Learned estimates of DFT results (not first-principles results)

Q: What does ML-HSE06 hybrid DFT give for an iridium substitutional on mercury (Ir_Hg) in CuHg2GaS4 in I-4 (remark: further charges may be stable)?
A: The trap depth Ec − Et (0/−1) is 0.01 eV.

Task: estimate the ML-r²SCAN+rVV10 with HSE06 band edges result for an arsenic substitutional on selenium (As_Se) in ordered CdTe0.25Se0.75 in R3m (remark: further charges may be stable).
Answer: trap depth Ec − Et (0/−1) 0.79 eV

Task: estimate the ML-DD-RSH-CAM result for interstitial hydrogen (H_i) in cation-ordered rock-salt Li3NbO4 (remark: further charges may be stable).
Answer: trap depth Ec − Et (0/−1) 1.37 eV

Task: estimate the ML-r²SCAN+rVV10 with HSE06 band edges result for Cd on Sc's site in Sc5Cd2BSb2Te2S6 in R3m (remark: further charges may be stable).
Answer: trap depth Ec − Et (0/−1) 0.90 eV

Task: estimate the ML-r²SCAN with HSE06 band edges result for a tellurium substitutional on selenium (Te_Se) in RaIn4Se7 in P31 (remark: further charges may be stable).
Answer: trap depth Ec − Et (0/−1) 0.01 eV

Q: What does ML-HSE06 hybrid DFT give for a chlorine substitutional on oxygen (Cl_O) in AuSeO3 in P-1 (remark: further charges may be stable)?
A: The trap depth Ec − Et (0/−1) is 0.41 eV.

Q: What does ML-r²SCAN+rVV10 with HSE06 band edges give for a gallium substitutional on silicon (Ga_Si) in SiS2 in P-3c1 (remark: further charges may be stable)?
A: The trap depth Ec − Et (0/−1) is 2.13 eV.

Q: What does ML-HSE06 hybrid DFT give for Co on Mg's site in MgPTe3 in R-3 (remark: further charges may be stable)?
A: The trap depth Ec − Et (0/−1) is 0.59 eV.

Task: estimate the ML-r²SCAN+rVV10 with HSE06 band edges result for a tantalum substitutional on tungsten (Ta_W) in ordered W0.5Mo0.5Se2 in Cmm2 (remark: further charges may be stable).
Answer: trap depth Ec − Et (0/−1) 1.41 eV

Q: What does ML-HSE06 hybrid DFT give for antisite selenium on the aluminum sublattice (Se_Al) in Al4SrSe7 in Pc (remark: further charges may be stable)?
A: The trap depth Ec − Et (0/−1) is 2.27 eV.

Task: estimate the ML-r²SCAN+rVV10 with HSE06 band edges result for a vacant hydrogen site (Va_H) in C4H5O9Zn in P21/c (remark: further charges may be stable).
Answer: trap depth Ec − Et (0/−1) 2.84 eV

Task: estimate the ML-r²SCAN+rVV10 with HSE06 band edges result for a chromium substitutional on indium (Cr_In) in AgZn2InTe4 in I-42m (remark: further charges may be stable).
Answer: trap depth Ec − Et (0/−1) 0.89 eV

Task: estimate the ML-HSE06 hybrid DFT result for Mg on Al's site in Ba3Al3As5 in R-3c (remark: further charges may be stable).
Answer: trap depth Ec − Et (0/−1) 1.78 eV

Q: What does ML-r²SCAN+rVV10 with HSE06 band edges give for Ag vacancy in AgGaSSe in Cc (remark: further charges may be stable)?
A: The trap depth Ec − Et (0/−1) is 1.75 eV.

Q: What does ML-HSE06 hybrid DFT give for a tellurium substitutional on iodine (Te_I) in YI3 in P63/m (remark: further charges may be stable)?
A: The trap depth Ec − Et (0/−1) is 2.11 eV.

Q: What does ML-r²SCAN+rVV10 with HSE06 band edges give for a nitrogen substitutional on selenium (N_Se) in ZrSe2 in P-3m1 (remark: further charges may be stable)?
A: The trap depth Ec − Et (0/−1) is 0.97 eV.

Task: estimate the ML-HSE06 hybrid DFT result for a vanadium substitutional on nitrogen in Be3MoN4 in Pmn21 (remark: further charges may be stable).
Answer: trap depth Ec − Et (0/−1) 0.87 eV

Task: estimate the ML-HSE06 hybrid DFT result for a germanium substitutional on sulfur (Ge_S) in CuNiSbS3 in P212121 (remark: further charges may be stable).
Answer: trap depth Ec − Et (0/−1) 0.81 eV

Q: What does ML-HSE06 hybrid DFT give for Li on In's site in Li5Al2In3Te4S6 in Pna21 (remark: further charges may be stable)?
A: The trap depth Ec − Et (0/−1) is 1.95 eV.

Q: What does ML-r²SCAN+rVV10 with HSE06 band edges give for a manganese substitutional on tin (Mn_Sn) in Hg2SnZrAs4 in I-4 (remark: further charges may be stable)?
A: The trap depth Ec − Et (0/−1) is 0.28 eV.

Task: estimate the ML-HSE06 hybrid DFT result for N on O's site in Cu2WO4 in P-1 (remark: further charges may be stable).
Answer: trap depth Ec − Et (0/−1) 1.79 eV

Q: What does ML-HSE06 hybrid DFT give for a carbon substitutional on antimony (C_Sb) in ordered Ga0.5Al0.5Sb in I-42d (remark: further charges may be stable)?
A: The trap depth Ec − Et (0/−1) is 1.40 eV.

Task: estimate the ML-DD-RSH-CAM result for a boron substitutional on tellurium (B_Te) in Bi2TeO6 in P21/c (remark: further charges may be stable).
Answer: trap depth Ec − Et (0/−1) 3.93 eV

Q: What does ML-HSE06 hybrid DFT give for a nitrogen substitutional on tellurium (N_Te) in TeO3 in P21/c (remark: further charges may be stable)?
A: The trap depth Ec − Et (0/−1) is 0.98 eV.